Output of a DFT surrogate for materials that may not exist (not first-principles results).

compound & space group & case & theory & work function [eV] \\
\hline
Y₃MgCr₁₆N₁₆ & P6̄m2 & (101̄0) slab & ML-DFT (PBEsol) & 3.9 \\
Fe₃Rh₄ & I4/mmm & (001) slab & ML-DFT (r2SCAN) & 4.6 \\